Surrogate-model predictions for known or invented materials (not calculations).

orthorhombic Ca$_2$ZnN$_2$ (Cmc2$_1$, no. 36) | ML-r2SCAN meta-GGA (remark: without LO-TO splitting) | top zone-centre optical mode 546 cm-1
Ge2Te3 (C2) | ML-r2SCAN meta-GGA | clamped-ion permittivity ε$_∞$ computed with the r2SCAN functional 9.6
monoclinic CoTi$_2$Te$_4$(100) surface (C2/m, no. 12) | ML-r2SCAN meta-GGA | work function φ 4.30 eV
amorphous Si64La27P9 oxide | ML-r2SCAN meta-GGA (remark: a learned potential made the glass) | zero-frequency dielectric constant 8.5